{"compound": "Ca3ZrO5", "space_group": "#140", "method": "ML-r2SCAN+rVV10", "E_f [eV/atom]": -3.31}